Values estimated by a neural network for real and hypothetical materials (not simulated directly)

compound	symmetry	method	remark	result
Pd2AuAs2	C2/m	ML-HSE06	-	estimated E_g 0.00 eV
Cmcm ScSi(001) on P42/mnm ZnF2(101)	-	ML-r2SCAN+rVV10	this method failed a lab check	work of interfacial separation 1.51 J m-2
amorphous Zn0.5Si0.5O0.91N0.39/Ge interface	-	ML-r2SCAN with hybrid band edges	a learned potential made the glass; this method failed a lab check	conduction band offset (barrier for electrons) 1.93 eV
orthorhombic ScPdLa	No. 62	ML-r²SCAN	-	enthalpy of formation -0.62 eV per atom